These calculated values have been blurred a little, so none is exact.

Within the approximate HSE06 approximation, the energy relative to the main interface site (in place of Si, in the interior of Si0.5Ge0.5) for Al in place of Ge or Si at the interface of Si0.5Ge0.5 on Si(111) (1.95×10¹⁴ per cm²) (remark: the alloy is an ordered stand-in) takes the value -0.03 eV.
Turning to substitutional B on the Al or Ga site at the Al0.25Ga0.75As/GaAs(001) heterointerface (1.56×10¹⁴ per cm²), the approximate HSE06 energy relative to the main interface site (in place of Ga, in the interior of GaAs) amounts to 0.02 eV.
At the approximate r2SCAN level, the energy relative to the main interface site (in place of Si, in the third atomic layer of Si) for substitutional B on Ge or Si sites at the Ge/Si(111) interface (1.95×10¹⁴ per cm²) is 0.4 eV.
Q: What is the approximate HSE06 energy relative to the main interface site (as an interstitial, in the interior of Si0.5Ge0.5) for an interstitial H atom at the Si0.5Ge0.5-on-Si(110) interface (1.19×10¹⁴ per cm²) (remark: the alloy is an ordered stand-in)? A: 0.00 eV.
The approximate r2SCAN energy relative to the main interface site (in place of Si, in the third atomic layer of Si) for Be substituting for Ge or Si at the Si0.75Ge0.25/Si(001) heterointerface (1.69×10¹⁴ per cm²) (remark: the alloy is an ordered stand-in) is about 0.23 eV.
Our approximate r2SCAN estimate of the energy relative to the main interface site (in place of Ge, in the second atomic layer of Si0.75Ge0.25) for Ga substituting for Ge or Si at the Si0.75Ge0.25/Si(110) heterointerface (1.19×10¹⁴ per cm²) (remark: the alloy is an ordered stand-in) is about 0.1 eV.
For P in place of Ge at the interface of GaAs on Ge(001) (1.55×10¹⁴ per cm²), the energy relative to the main interface site (in place of Ge, in the second atomic layer of Ge) at the approximate r2SCAN level of theory is about 0.03 eV.
